ML estimates for possibly hypothetical materials (not simulated directly)

- ScPd contact on CdZnTe2(110): ML-DFT (r2SCAN) interface energy 0.03 J/m²
- BaHo2O4 in Pnma, orthorhombic: ML-DFT (r2SCAN) mean linear thermal expansion at 300 K 9.4 ppm/K